Estimated by a model fitted to DFT

- monoclinic HfO2, Ru atom at an interstitial site with charge +4: estimated r2SCAN migration barrier 3.01 eV
- diamond, Zr occupying one C site and the Be-on-C substitution side by side: ML-estimated HSE06 (remark: shallow levels aren't counted) +2/+1 ionization level above the VBM 0.07 eV
- θ-Al2O3, Ga on Al's site next to interstitial Fe: surrogate HSE06 binding energy (positive if they attract) (Fermi level at the conduction band's bottom) 0.17 eV
- monoclinic Ga2O3, B on Ga's site next to C on O's site: surrogate HSE06 binding energy (positive if they attract) (between neutral defects) 0.41 eV
- monoclinic ZrO2 in P21/c, Sr_Zr-Ni_i pair: ML-HSE06 (remark: shallow levels aren't counted) thermodynamic charge transition level (0/-1) from the valence band 2.66 eV
- hexagonal BN, Sn_B substitutional defect next to one Li atom in place of a host B atom: ML-HSE06 energy released by the reaction Li_B(0) + Sn_B(+1) → Li_B–Sn_B(+1) 1.85 eV
- alpha-GaN, Te on the N site next to a H atom at an interstitial site: ML-predicted HSE06 pair binding energy at total charge +2 -0.33 eV
- low quartz (SiO2), substitutional C on the O site and one Cu atom in place of a host Si atom side by side: ML-estimated HSE06 (remark: shallow levels aren't counted) transition level above valence band (-1/-2) 5.93 eV
- wurtzite AlN in P63mc, nitrogen vacancy next to a cobalt atom at an interstitial site: ML-estimated HSE06 (remark: shallow levels aren't counted) E(+2/+1) − E_VBM 2.81 eV
- zinc-blende InP in F-43m, complex of a N atom occupying a P site and a vacant P site: surrogate HSE06 complex binding energy for total charge -1 0.16 eV
- Si in Fd-3m, substitutional N on the Si sublattice diffusing with a Si vacancy with charge +1, diamond-cubic: ML-HSE06 activation energy for migration 2.34 eV
- germanium, complex of Zn substituting for Ge and Ga substituting for Ge at nearest-neighbour separation: ML-HSE06 (remark: shallow levels aren't counted) ε(-1/-2) measured down from the conduction band edge 0.48 eV
- β-Si3N4, single Ta atom replacing Si in the first coordination shell of Ca on the Si sublattice: ML-HSE06 complex binding energy, Ca_Si(-1) + Ta_Si(+1) → Ca_Si–Ta_Si(0) 1.04 eV
- rutile TiO2, first-neighbour pair formed by the Al-on-Ti substitution and the Hf-on-Ti substitution: ML-estimated HSE06 binding energy for Al_Ti(0) + Hf_Ti(0) → Al_Ti–Hf_Ti(0) 0 eV
- sphalerite ZnSe, S on Se's site next to interstitial H: ML-estimated HSE06 equilibrium binding energy at the valence band's top 0.42 eV
- 4H-SiC, C at an interstitial site and Ga substituting for C on neighbouring sites: ML-estimated HSE06 binding energy (positive if they attract) (Fermi level at the conduction band's bottom) -0.14 eV